Estimates from a network trained on simulations (not calculations).

ML-HSE06 on a learned potential's paths run on barium indate (P21/c), Ba vacancy (V_Ba) diffusion, ion charge: 2, path: the easiest finished: migration barrier Em = 1.32 eV